Values estimated by a neural network:

ML-r2SCAN+rVV10 run on KTe2S3 [Imm2] finished: cohesion energy = 2.9 eV/atom
ML-r2SCAN run on La3ON2 [Immm] finished: cohesion energy = 6.2 eV/atom
ML-r2SCAN run on Zr2Ta2GaPt6 [P-6m2, #187] finished: cohesion energy = 6.8 eV/atom
ML-r2SCAN run on ZnCr2Ni3Ru3Pt3 [Pmmm] finished: cohesion energy = 4.9 eV/atom